Surrogate-model predictions

formula, space group, case, theory, remark, transition level ε(-/2-) measured down from the CBM [eV]
cubic BAs, F-43m, C on As's site next to O on As's site, estimated DFT-HSE06, shallow levels aren't counted, 0.06